ML-HSE06 hybrid DFT gives a (10-10)-oriented surface of strontium zinc oxide SrZnO2 [P3121] (from the bulk band edges) an IP of 5.9 eV. ML-r2SCAN meta-GGA predicts that the calcium niobium oxide CaNb2O6 [C2/m] (at 300 kelvin) has a monoisotopic lattice thermal conductivity of 7 W m⁻¹ K⁻¹. ML-r2SCANh gives the copper manganese oxide CuMn5O6 [P21] a ΔHf of -1.8 eV per atom. ML-DD-RSH-CAM predicts that O-site N in rubidium lithium oxide Rb2Li4O3 [C2/m] (remark: further charges may be stable) has a (0/+) level relative to the valence band maximum of 2.3 eV. ML-r2SCAN+rVV10 predicts that the rhenium arsenide ReAs [P213] (remark: without LO-TO splitting) has a maximum zone-center phonon frequency (no LO-TO splitting) of 307 cm-1. ML-r2SCAN+rVV10 predicts that HfTi2Te4 [C2/m] has a free-carrier plasma frequency of 1.5 eV. ML-HSE06 hybrid DFT gives W4VGd3Na2O20 [Pnma] an estimated electronic band gap of 4.8 eV. ML-r2SCAN on a learned potential's paths predicts that H vacancy diffusion in C24H8O6 [P21/c] (ion charge: 2, path: the easiest) has a diffusion barrier of 0.9 eV. ML-r2SCAN+rVV10 gives monolayer GaS on AuIn2(111) an unrelaxed separation energy per unit area of 0.3 J/m^2. ML-r2SCAN+rVV10 gives 2L-Be(OH)2 (remark: this method failed a lab check) an ideal work of separation of 0.62 J/m^2. ML-r2SCAN with HSE06's shift predicts that amorphous Ta0.53Bi0.37Si0.1O2.08 (remark: a learned potential made the glass; this method failed a lab check) has an estimated optical gap E_opt from Tauc extrapolation of 4.2 eV. an ML model of a dielectric-dependent hybrid + SOC gives a NaTaO3/NaNbO3 heterostructure on SrTiO3(001) (remark: this method failed a lab check) a barrier height for electrons going from NaTaO3 to NaNbO3 of -0.8 eV.